Predictions of a model fitted to DFT for real and hypothetical materials

Crystal  Space group  Method  E_f [eV atom⁻¹]
In1 N2 Sc1  #143  ML-DFT-r2SCAN  -1.00
MnGa2IrO6  P-1  ML-r²SCAN+U  -1.75
Nb3 O30 Ti6 V10  #164  ML-r²SCAN+U  -2.81
Sr3Ce2Ga4FeO15  Fdd2  ML-r²SCAN+U  -2.73
Y6RuIn2  Pmm2  ML-DFT-r2SCAN  -0.42
Ge1 S32 Sn15  #166  ML-DFT-r2SCAN  -0.46
Ba2 Ca1 Mg3 S4  #123  ML-DFT-r2SCAN  -1.64
C2H10As2Br2O4  #15  ML-r²SCAN+rVV10  -0.63
La6 Pt2 Sc1 Zn1  #12  ML-DFT-r2SCAN  -0.55
Cs4 Ga2 S1 Te6  #122  ML-HSE06+D3  -0.87
Al35 As18 Mo1 P18  #6  ML-DFT-r2SCAN  -0.62
Bi2 Ca1 O1 Pb3  #139  ML-r²SCAN+rVV10  -0.74
Br4 K1 P3  #14  ML-r²SCAN+rVV10  -0.68
Hg2 Rh5 Si1 Ti7  #12  ML-DFT-r2SCAN  -0.63
CsRbVSe3  C2/m  ML-r²SCAN+rVV10  -1.26
B1 Rh3 Sc3 Zn2  #189  ML-DFT-r2SCAN  -0.77
Co1 Gd1 Na1 O6 W1  #4  ML-r²SCAN+U  -2.51
Ba2 P3 Pt3  #71  ML-DFT-r2SCAN  -1.04
Ba3 Bi2 Rh4 Sb2  #164  ML-DFT-r2SCAN  -0.66
Ca1 O6 V2  #12  ML-r²SCAN+U+rVV10  -2.70
Mg2 Pt1 Sc1  #63  ML-DFT-r2SCAN  -0.70
Nb2 S1 Te2  #1  ML-DFT-r2SCAN  -0.81
Nb1 Te4 V1  #10  ML-r²SCAN+rVV10  -0.49
Al1 F6 Sr1 V1  #74  ML-r²SCAN+U  -3.61
Cu2 Rb1 S3  #63  ML-DFT-r2SCAN  -0.55
Mn3Pd12Al  P4/mmm  ML-DFT-r2SCAN  -0.42
Bi1 Ga1 S6 Y2  #11  ML-r²SCAN+rVV10  -1.50
Ga3 Te5 Tl6  #1  ML-r²SCAN+rVV10  -0.28
SrLu2Si6Ni5S2  P-43m  ML-DFT-r2SCAN  -0.84
Th2Nb11Tl3Pd4  Ia-3  ML-DFT-PBEsol  -0.11
Ag1 F2 Mn1 S1  #111  ML-DFT-r2SCAN  -1.61
Ca2 Ni1 Si2  #12  ML-DFT-r2SCAN  -0.54